Estimates for ideal, clean interfaces

| Formula | Functional | Remark | Result |
|---|---|---|---|
| R-3m Cs2O (0001) covered by C2/m CuAl (001) | ML-r2SCAN+rVV10 | this method failed a lab check: work of separation | interface separation energy 0.54 J m-2 |
| Sr (001)/Nb2O5 (100) interface | ML-r2SCAN+rVV10 | this method failed a lab check: a work of adhesion's change between two substrates | work of interfacial separation per unit area 1.86 J m-2 |